Estimates, from a fitted model

# ML-estimated linear thermal expansion coefficient [10⁻⁶/K]; ML-estimated Debye temperature [K]
YFe2Al | 13 383
Cu0.82In0.18 | 17 289
V0.2Zr0.8 | 8 209
Re0.75Fe0.25 (No. 194) | 7.1 383
Bi1 O6 Rh1 Sr3 | 13 338
Ca3 I3 Li3 O17 P2 | 20 359
Zr6NbN6 | 7.4 544
Ni3 O6 Zn1 (No. 65) | 10 439